Compound, Method, Remark, Electron barrier from the first layer into the second [eV]
β-Al1.25In0.25Ga0.5O3/β-AlIn0.25Ga0.75O3 on β-Al0.75In0.25GaO3(001), an ML model of a dielectric-dependent hybrid + spin-orbit coupling, this method failed a lab check, -0.13
Sr0.5Ca0.5SnO3/BiAl0.25Sc0.75O3 heterostructure grown on BiIn0.75Lu0.25O3(001), an ML model of a dielectric-dependent hybrid + spin-orbit coupling, this method failed a lab check, 0.36
CaTiO3/NaSbO3 heterostructure grown on SrZrO3(001), an ML model of a dielectric-dependent hybrid + spin-orbit coupling, this method failed a lab check, -1.60
KTa0.5Nb0.5O3/NaSbO3 on PbHfO3(001), an ML model of a dielectric-dependent hybrid + spin-orbit coupling, this method failed a lab check, -1.18
β-Al0.75In0.25GaO3/β-Al1.25In0.25Ga0.5O3 heterostructure grown on β-Al1.25In0.25Ga0.5O3(001), an ML model of a dielectric-dependent hybrid + spin-orbit coupling, this method failed a lab check, 0.23
BaTiO3/LaAl0.75Y0.25O3 on LaScO3(001), an ML model of a dielectric-dependent hybrid + spin-orbit coupling, this method failed a lab check, 2.74
K0.5Ag0.5TaO3/BaSnO3 heterostructure grown on SrTiO3(001), an ML model of a dielectric-dependent hybrid + spin-orbit coupling, this method failed a lab check, -0.47
SrZrO3/PbZr0.75Ti0.25O3 heterostructure grown on KTa0.25Nb0.75O3(001), an ML model of a dielectric-dependent hybrid + spin-orbit coupling, this method failed a lab check, -1.36